Crystal; Space group; Method; Refractive index
beryllium iron sulfide (BeFeS2); P-4m2; ML-r2SCAN+U+rVV10 and HSE06; 2.47
PoSnS4; Cmmm; ML-HSE06 hybrid DFT; 3.00
Ca2GaTiSi2O9F; P2_1/c; ML-r2SCAN meta-GGA; 1.84
cerium magnesium fluoride (CeMg2F7); P4_12_12; ML-r2SCAN and PBEsol+U; 1.545
potassium rhenium hydride (K2ReH9); P-62m; ML-r2SCAN meta-GGA; 1.644
Sr4CoH12N; Fm-3m; ML-r2SCAN meta-GGA; 1.98
Zn3As2S8; P-4n2; ML-r2SCAN meta-GGA; 2.36
barium phosphide (Ba3P2); I-42d; ML-r2SCAN, of the electrons alone, at long wavelengths; 2.93
ZrLa2RhO6; P213; ML-HSE06 hybrid DFT; 2.34
sodium molybdenum chloride (NaMoCl6); C2/c; ML-r2SCAN+U+rVV10 and HSE06; 2.00
potassium technetium hydride (K2TcH9); P-62m; ML-HSE06 hybrid DFT; 1.640
sodium calcium manganese oxide (NaCaMnO4); Pnma; ML-HSE06 hybrid DFT; 1.78
K2P2S6; Immm; ML-HSEsol, of the electrons alone, at long wavelengths; 1.96
SrBi3Fe3TiO12; R3; ML-r2SCAN+U and HSE06; 2.42
GePbS4; R-3m; ML-r2SCAN and r2SCAN+rVV10; 3.02
lanthanum aluminum molybdenum oxide (LaAlMoO6); P-31c; ML-r2SCAN meta-GGA; 2.14
zinc indium telluride (Zn3In2Te6); Cm; ML-r2SCANh, of the electrons alone, at long wavelengths; 2.82
C5H11PbRuO6; Cc; ML-r2SCAN+U+rVV10 and HSE06; 1.75
BaGa2P2O7; R32; ML-HSE06 hybrid DFT; 1.631
rubidium magnesium iodide (Rb4MgI6); Imm2; ML-r2SCAN and r2SCAN+rVV10; 1.71
Rb3V2As2O11; P2_1/m; ML-HSE06 hybrid DFT; 1.663
As3MoO6; R-3; ML-r2SCAN+U and HSE06; 2.02
CaTe2O5; Cmcm; ML-HSE06 hybrid DFT; 1.89
sodium zinc sulfide (Na6ZnS4); P6_3mc; ML-r2SCAN meta-GGA; 1.90